Please note that all values here are machine-learned estimates of the indicated method's results, not actual calculations or measurements. Some random noise has been added.

Applied to the Ga_Si substitutional defect at the junction of Eu and Si(100) (remark: an idealized interface), ML-estimated DFT-r2SCAN gives the interfacial segregation energy as -1.27 eV.
Result for the CuAl2 (relaxed from COD 9012196)/Ge(110) heterointerface hosting the Ru interstitial (remark: an idealized interface), ML-estimated DFT-r2SCAN level, dopant segregation energy: -4.1 eV.
For a system consisting of the W (bcc)/Si(111) heterointerface hosting an interstitial B atom (remark: an idealized interface), the ML-estimated DFT-r2SCAN interfacial dopant segregation energy is -4.46 eV.
Going by ML-estimated DFT-r2SCAN, the segregation energy (dopant energy at the best interface site minus that inside the semiconductor) for an interstitial Al atom at the plane of contact between CoSi2 and SiGe(110) (remark: an idealized interface) should be about -2.35 eV.
